Properties predicted by machine learning for possibly hypothetical materials.

| crystal | space group | functional | result |
|---|---|---|---|
| Sn2RuRhSr | I-4m2, no. 119 | ML-r²SCAN | shear modulus 43 GPa |
| potassium bromide (110) (rock salt type)/ruthenium(0001) interface | - | ML-r2SCAN+rVV10 with HSE06 band edges | electron barrier height 2.1 eV |